Crystal & Symmetry & Method & Remark & Result \\
\hline
YZnGaBa2 & R-3 & ML-r²SCAN & - & plasma frequency 2.0 eV \\
TiCo$_2$Ge$_2$ & No. 139 & ML-r²SCAN & - & bulk resistivity at room temperature 30 μΩ cm \\
bilayer HfZrSe$_4$ & - & ML-r2SCAN+rVV10 & this method failed a lab check & work of adhesion (W$_{ad}$) 0.29 J/m^2 \\
YFeGe (110) & No. 63 & ML-r2SCAN+rVV10 & - & workfunction 2.9 eV \\